Surrogate-model predictions

With ML-predicted r2SCAN+rVV10, we obtain for FeSi (100) covered by Ni (100) (remark: this method failed a lab check: work of separation) a work of interfacial separation of 4.26 J m-2. With ML-predicted r2SCAN+rVV10, we obtain for Na3OCl (100) covered by KI (100) a work of interfacial separation of 0.29 J m-2. With ML-predicted r2SCAN+rVV10, we obtain for C2/m TaAs2(20-1) on P21/c La2Si2O7(001) (remark: this method failed a lab check: work of separation) a work of interfacial separation of 0.73 J m-2. With ML-predicted r2SCAN+rVV10, we obtain for Pt (001) in contact with ZnTiO3 (0001) (ilmenite type) (remark: this method failed a lab check: a work of adhesion's change between two substrates) a work of separation (WoS) of 1.22 J m-2.